Machine-learning estimates.

Task: estimate the ML-HSE06 hybrid DFT result for trigonal BiO6PaTi in No. 163.
Answer: estimated direct gap Eg^dir 3.50 eV

Task: estimate the ML-r2SCAN+rVV10 result for rhombohedral Ag2AsBaTe4 in No. 146.
Answer: magnetization M 0.000 Bohr magnetons per atom

Task: estimate the ML-r2SCAN meta-GGA result for B16Bi24W60 metallic glass (remark: a learned potential made the glass).
Answer: average atomic coordination 9.8

Task: estimate the ML-r2SCAN meta-GGA result for Pd4PtIn in Cmmm.
Answer: ΔHf (incl. SOC) -0.32 eV per atom

Task: estimate the ML-r2SCAN+rVV10 shifted to the HSE06 gap result for Rb3Sn2PaS6 in C2/m.
Answer: static electronic birefringence 0.30

Task: estimate the ML-r2SCAN meta-GGA result for Y2Cu2As3 in C2/m.
Answer: TD 339 K

Task: estimate the ML-r2SCAN meta-GGA result for orthorhombic Hf2Si9Y5 in No. 47.
Answer: density of states at the Fermi level 0.346 per eV per atom

Q: What does ML-r2SCAN meta-GGA give for tetragonal Ga9NiY2 in No. 123?
A: The spectral reflectance R(λ) at 550 nm is 68.7 %.